# Learned estimates of DFT results for known or invented materials

When Rb3KSe2 (P-4m2) is calculated with ML-r2SCAN+rVV10, the m_h* is 5.5 m₀.

We ran ML-HSE06 + spin-orbit coupling on Ca2Hf2Sc4Se3S9 (C2/m) and found that its m_h* is 0.66 m₀.

When K4UTa3O12 (Im-3m) is calculated with ML-r2SCAN+U+rVV10, the m_h* is 11.3 m₀.

We ran ML-r2SCAN on Pu2H4Te (R-3m) and found that its m_h* is 6.2 m₀.

We ran ML-r2SCAN+rVV10 on BaMg2As2 (P-3m1) and found that its m_h* is 0.62 m₀.

We ran ML-r2SCAN on Sr3Ge2B6O16 (P-1) and found that its m_h* is 9.8 m₀.

We ran an ML model of a calculation of effective masses (r2SCAN on HSE06+D3's structure, without spin-orbit coupling) on B10P3N3O6 (C222) and found that its ⟨m_h*⟩ is 0.69 m₀.

When SrV3O7 (Pnma) is calculated with ML-r2SCAN, the m_h* is 17.6 m₀.

When RbNaMgP2O7 (Cmc2_1) is calculated with ML-r2SCAN, the m_h* is 8.2 m₀.

We ran ML-r2SCAN on Rb2EuNb5O15 (Pbam) and found that its m_h* is 6.3 m₀.

When K2AuSe2 (P2_1/c) is calculated with ML-r2SCAN, the m_h* is 2.26 m₀.

When K2ThCl6 (Pbcn) is calculated with ML-r2SCAN+rVV10, the m_h* is 8.1 m₀.

When Cs3K6Si2P4Au9 (R3) is calculated with ML-r2SCAN+rVV10, the m_h* is 1.52 m₀.

We ran ML-r2SCAN, without spin-orbit coupling, averaged at 300 K, over all directions on barite-type RaSO4 and found that its ⟨m_h*⟩ is 7.2 m₀.

We ran ML-r2SCAN+rVV10 on CrSiSe3 (R-3) and found that its m_h* is 1.53 m₀.

We ran ML-r2SCAN on PdBiF6 (R-3) and found that its m_h* is 1.77 m₀.

We ran ML-r2SCAN+rVV10 on Rb2CuTaS4 (Fddd) and found that its m_h* is 2.80 m₀.

When Si2Zr2O5Se2 (P31c) is calculated with ML-r2SCAN+rVV10, the m_h* is 0.93 m₀.

We ran ML-r2SCAN on Li6TlGaFe2O8 (P1) and found that its m_h* is 11.5 m₀.

When Na3Li9Te4H4 (I212121) is calculated with ML-r2SCAN, the m_h* is 1.24 m₀.

We ran ML-r2SCAN+rVV10 on ZnPSeS2 (C2/m) and found that its m_h* is 0.80 m₀.

We ran ML-r2SCAN+U, averaged at 300 K on Gd2NiMnO6 (P21/c) and found that its ⟨m_h*⟩ is 1.84 m₀.

We ran ML-r2SCAN+rVV10 on C15H17WO2S (P-1) and found that its m_h* is 14.3 m₀.

When Ca2Mg2AlGaC2N2 (P3m1) is calculated with ML-r2SCAN, the m_h* is 0.86 m₀.

When C12H9NiO3Te (P2_1/m) is calculated with ML-r2SCAN+rVV10, the m_h* is 5.9 m₀.

We ran ML-r2SCAN+rVV10 on Sr2(Se2)(SeH)2 (P1) and found that its m_h* is 0.85 m₀.

When TiV2O7 (C2) is calculated with ML-r2SCAN+U, the m_h* is 4.0 m₀.

When Gd2IrO6 (Ibam) is calculated with ML-r2SCAN, the m_h* is 3.8 m₀.

When MnOCl2 (P2_1/c) is calculated with ML-r2SCAN+U, the m_h* is 3.18 m₀.

We ran ML-r2SCAN+rVV10 on NaGaSbH (P3m1) and found that its m_h* is 0.36 m₀.

When Cs2Te (P6_3/mmc) is calculated with ML-r2SCAN+rVV10, the m_h* is 1.15 m₀.

When BaY2Sc2O7 (P42/mnm) is calculated with ML-r2SCAN+rVV10, without spin-orbit coupling, averaged at 300 K, over all directions, the ⟨m_h*⟩ is 3.21 m₀.